Values estimated by a neural network for materials that may not exist (not calculations).

Formula	Symmetry	Case	Functional	Result
Pd₂Zr₃O₈(311̄) surface	C2/m	from the bulk band edges	ML-DFT-HSE06	electron affinity (EA) 4.20 eV
Y₄AuInGe₄	C2/m	-	ML-DFT-r2SCAN	spin-orbit-corrected formation energy per atom -0.87 eV atom⁻¹
CuNiGe₂O₆	C2/c	-	ML-r2SCAN+U	net magnetization 0.002 T
Sr6NiZn5	Cmmm	-	ML-DFT-r2SCAN	interband contribution to ε2 at 1.5 eV 9.4
Zn₃Pd₃PtRh	P2₁/c	-	ML-DFT-r2SCAN	interband contribution to ε2 at 0.5 eV 76
CaLa₃Sn₂Au₁₀	I4mm	-	ML-DFT-r2SCAN	transverse elastic wave velocity vt 1.33 km s⁻¹
N₁₄H₁₂O₁₀Pb₂S₂	P2₁/c	-	ML-r2SCAN+rVV10	binding energy per atom relative to free atoms (SOC included) 3.81 eV atom⁻¹
V3FeIr4	Cmmm	-	ML-DFT-r2SCAN	characteristic Debye temperature Θ 414 K